- melt-quenched amorphous Nb0.57Zr0.43O2.285: ML-r²SCAN with HSE06's shift (remark: a learned potential made the glass; this method failed a lab check) predicted Tauc gap 4.28 eV
- melt-quenched amorphous Al0.79Si0.14P0.07O1.64: ML-r²SCAN+rVV10 (remark: a learned potential made the glass) E-modulus 132 GPa
- C(0001) (graphite structure) with a CuAu(101) overlayer: ML-r²SCAN+rVV10 (remark: this method failed a lab check) separation work 0.47 J/m²
- Hg2SbS2 homobilayer: ML-r²SCAN+rVV10 (remark: this method failed a lab check) work of adhesion (Wad) 0.423 J/m²
- ZrGa2Fe2SnO10 in P21/m: ML-r²SCAN+rVV10 predicted band gap 1.82 eV
- melt-quenched amorphous B0.81Zn0.19O1.41: ML-r²SCAN+rVV10 (remark: a learned potential made the glass) density 2.56 g cm⁻³
- (010)-oriented monoclinic FeSbO3 surface in Cm: ML-r2SCAN specific surface energy 0.71 J/m²
- Ru3Ba on top of Al2O3: ML-r2SCAN (remark: a learned potential made the glass) rigid work of separation 1.56 J/m²
- α-Ga2O3(11-20) covered by NiSi2: ML-r2SCAN specific interfacial energy -1.22 J/m²
- melt-quenched amorphous In0.81Hf0.1Sn0.09O1.59: ML-r²SCAN+rVV10 (remark: a learned potential made the glass) formation energy per atom -2.00 eV per atom
- tetragonal ordered Hg0.5Cd0.25Zn0.25S in I-42m, Al incorporated on the Zn sublattice: ML-HSE06 (remark: further charges may be stable) transition level ε(1+/0) measured from the VBM 1.36 eV
- orthorhombic Ta3VB4As12 in Amm2: ML-HSE06 predicted band gap 0.00 eV